amorphous Ge70Cr24La6 oxide by ML-r²SCAN (remark: a learned potential made the glass) -> static dielectric constant 8.1
melt-quenched amorphous P30Te49S21 by ML-r²SCAN (remark: a learned potential made the glass) -> static dielectric constant 21.4
melt-quenched amorphous (SiO2)0.81(Li2O)0.131(B2O3)0.06 by ML-r²SCAN (remark: a learned potential made the glass) -> static dielectric constant 4.77
melt-quenched amorphous Si0.71Mg0.16Zr0.13O0.684N0.771 by ML-r²SCAN (remark: a learned potential made the glass) -> static dielectric constant 9.7